Values estimated by a neural network for possibly hypothetical materials.

Q: What does ML-r2SCAN give for Zr8CuNiBi2Sb2 (P4/mmm)?
A: The B_0 is 108 GPa.

Q: What does ML-r²SCAN with HSE06 band edges give for a Se_i center in Al2GeSe (#122) (in the growth that favours it most) (remark: further charges may be stable)?
A: The defect formation energy with E_F halfway between the VBM and CBM is 3.13 eV.

Task: estimate the ML-r2SCAN result for ZrPt2In7 (I4/mmm).
Answer: B_0 94 GPa

Q: What does ML-HSE06 with spin–orbit coupling give for the junction between MgSe and In0.625Ga0.375As (substrate: InP(001)) (remark: this method failed a lab check)?
A: The electron barrier from MgSe into In0.625Ga0.375As is -1.12 eV.

Q: What does ML-r²SCAN+rVV10 with HSE06 band edges give for a Rb_i center in RbMoS2 (#11) (in the growth that favours it most) (remark: further charges may be stable)?
A: The defect formation energy with E_F halfway between the VBM and CBM is 4.21 eV.

Q: What does ML-r²SCAN+rVV10 give for Np2H2BrCl3 (#69)?
A: The CBM effective mass is 17.1 m_e.

Task: estimate the ML-r²SCAN+rVV10 with HSE06 band edges result for the tetragonal Ta2Se (001)/cubic SiC2N4 (100) interface (remark: this method failed a lab check).
Answer: Schottky barrier to the conduction band 2.59 eV

Task: estimate the ML-r²SCAN+rVV10 result for melt-quenched amorphous TiHfLaOx (Ti:Hf:La = 72:17:11) (remark: a learned potential made the glass).
Answer: Young's modulus (Y) 122 GPa